Surrogate-model predictions

estimated hybrid DFT (HSE06) run on monoclinic gallium oxide, molybdenum–silicon complex (MoGa–SiGa) finished: binding energy ((Mo_Ga-Si_Ga)^••• from Mo_Ga^•• + Si_Ga^•, positive = bound) = -0.62 eV
estimated hybrid DFT (HSE06) run on α-quartz SiO2 (P3221), B on Si's site next to Se on O's site finished: binding energy ((B_Si-Se_O)^× from B_Si^× + Se_O^×, positive = bound) = 2.38 eV
ML-predicted hybrid DFT (HSE06) run on hexagonal La2O3 (P-3m1), interstitial K next to interstitial Mn finished: binding energy (neutral defects, positive = bound) = 1.17 eV
ML-predicted hybrid DFT (HSE06) run on monoclinic hafnium oxide (P2_1/c), calcium–nitrogen complex (Ca_Hf–N_i) finished: binding energy ((Ca_Hf-N_i)′ from Ca_Hf′′ + N_i^•, positive = bound) = 1.2 eV